Estimated by a model fitted to DFT

surrogate HSE06 predicts that a substitutional K impurity at the Hf site complexed with a substitutional Ta impurity at the Hf site in monoclinic hafnia (space group P2<sub>1</sub>/c, monoclinic) has a binding energy E<sub>b</sub> (> 0 is attractive) for neutral pair from neutral constituents of 3.95 eV.